These calculated values have been blurred a little, so none is exact

wurtzite AlN, Ca_Al-H_i complex
functional: approximate HSE06
neutral complex dissociation energy: 4.54 eV

MgO (Fm-3m), vacant Mg site next to one B atom in place of a host Mg atom
functional: approximate HSE06
ε(0/-1) − E_V: 0.4 eV

wurtzite ZnO, nearest-neighbor pair of a H_i interstitial and a nitrogen atom occupying an oxygen site
functional: approximate HSE06
remark: N_O–H_i(+4) may not be converged; the host may rearrange around N_O(+3)
binding energy (positive if they attract) (N_O(+3) + H_i(+1) → N_O–H_i(+4)): -0.55 eV

SiC, interstitial Co atoms [0], 4H, unpaired electrons: 1
functional: approximate r2SCAN
energy barrier for diffusion (excluding formation) (within the (0 0 1) plane): 1.82 eV